A fitted model's guesses for known or invented materials (not simulated directly)

At the ML-r2SCAN with HSE06 band edges level, a selenium-on-zinc antisite in MgSe3Zn2 in Cmc2_1 (remark: further charges may be stable) shows a (1+/0) defect level above the top of the valence band of 0.72 eV.
At the ML-r2SCAN+rVV10 level, a-Te-Sb-S (34 at.% Sb and 24 at.% S, balance Te) (remark: a learned potential made the glass) shows a volumetric mass density of 5.25 g cm⁻³.
According to ML-r2SCAN+rVV10 with HSE06 band edges, single-layer GaSe in contact with ZrC(100) (remark: this method failed a lab check) has a φ_Bn of 0.51 eV.
According to ML-r2SCAN+rVV10 with HSE06 band edges, a R32 Ni3Se2(01-12) contact on F-43m InP(111)A, coincidence cell 2 (remark: this method failed a lab check) has a φ_Bn of 0.63 eV.
At the ML-r2SCAN with HSE06 band edges level, the Ga2AsSb(001)/ZrRh3 interface (remark: this method failed a lab check) shows a φ_Bn of 0.15 eV.
According to ML-r2SCAN+rVV10 with HSE06 band edges, a P-3m1 NiTe2(0001) contact on R-3m CuAlO2(01-12) (remark: this method failed a lab check) has a φ_Bn of 2.12 eV.
According to ML-r2SCAN+rVV10, the interface between NiAl(110) and ZrC(001) (remark: this method failed a lab check) has an interfacial work of separation of 2.32 J m⁻².
According to ML-HSE06 hybrid DFT, C16H13N3O5S in P-1 has an estimated energy gap of 2.83 eV.
At the ML-r2SCAN+rVV10 with HSE06 band edges level, Pnma SrZnO2(001) on Fddd Ag2SO4(001) shows a valence band offset ΔE_v (positive if lower in Ag2SO4) of 0.18 eV.
According to ML-r2SCAN meta-GGA, the (0001) face of AuCs2 in P6_3/mmc has a work function Φ of 1.94 eV.
At the ML-r2SCAN+rVV10 level, a two-layer ZnO slab (remark: this method failed a lab check) shows a work of adhesion of 0.406 J m⁻².
According to ML-r2SCAN with HSE06 band edges, Mn on Ga's site in Ga2SiS in I-42d (remark: further charges may be stable) has an acceptor ionization energy (0/1-) of 1.05 eV.